Machine-learning estimates, not calculations

Within estimated HSE06, W occupying one Hf site as a nearest neighbour of a single C atom replacing O in HfO2 (Pca21) is found to have a binding energy, neutral complex from neutral partners of 3.14 eV.